Machine-learning estimates, not calculations

[ML-predicted r2SCAN+rVV10] Cu2HgSiTe4(001) (I-42m)/FeGa3(001) (P42/mnm): work of separation = 1.23 J m⁻²
[ML-predicted r2SCAN+rVV10] P63/mmc MnAs(10-10) on P63/mmc V2AlC(0001): work of separation = 3.13 J m⁻²